Surrogate-model predictions

Q: What does surrogate HSE06 give for Fe on the Al site paired with a Ta_Al substitution in α-Al2O3?
A: The binding energy associated with Fe_Al(-1) + Ta_Al(-1) → Fe_Al–Ta_Al(-2) is 0.91 eV.